Properties predicted by machine learning for materials that may not exist

| compound | symmetry | case | theory | remark | result |
|---|---|---|---|---|---|
| monolayer GeSe on W(100) | - | - | ML-r2SCAN+rVV10 | - | ideal work of separation (unrelaxed) 5.16 J/m2 |
| InSb covered by a-Sc0.8Al0.2O1.5 | - | - | ML-r2SCAN with hybrid band edges | a learned potential made the glass; this method failed a lab check | conduction-band offset (Sc0.8Al0.2O1.5 minus InSb) 3.33 eV |
| film of Ir2Si on BAs (001) | - | - | ML-r2SCAN with HSE06 band edges | this method failed a lab check | Schottky barrier height for electrons 1.38 eV |
| monoclinic Ca2TeO5 | C2/c, no. 15 | - | ML-r²SCAN | - | electronic part of the relative permittivity (εel) 3.45 |
| Ba3Ni4Bi4 | Immm | (110) surface | ML-r²SCAN | - | γ_surf 0.53 J/m2 |
| trigonal Ba3Zr8N12 | P-3m1, no. 164 | - | ML-r²SCAN | - | predicted bandgap 0.00 eV |
| orthorhombic RhPdZnIn | Pmmm, no. 47 | - | ML-r²SCAN | - | room-temperature resistivity 6.3 μΩ cm |
| amorphous cobalt-tantalum (95 at.% Co and 5 at.% Ta) | - | - | ML-r²SCAN | a learned potential made the glass | formation energy per atom 0.09 eV atom⁻¹ |
| Pt5CrAs | P4/mmm | (113) surface | ML-r²SCAN | - | E_vac − EF 5.20 eV |
| CoSi2 (111)/CoGe2 (201) | - | - | ML-r2SCAN+rVV10 | this method failed a lab check | interface separation energy 2.53 J/m2 |
| KTa0.5Nb0.5O3/K0.5Ag0.5NbO3 on K0.5Na0.5Ta0.5Nb0.5O3(001) | - | - | an ML model of a dielectric-dependent hybrid+SOC | this method failed a lab check | conduction-band offset (K0.5Ag0.5NbO3 minus KTa0.5Nb0.5O3) -0.22 eV |
| amorphous Si23.4Al11.3Sr7.1O32.6N25.6 | - | - | ML-r²SCAN | a learned potential made the glass | static dielectric constant 8.8 |